ML estimates for materials that may not exist.

Calculations on Ba6NaBi4RhAu6 (space group P1) with ML-r²SCAN+rVV10 yield a predicted E_gap of 0.06 eV.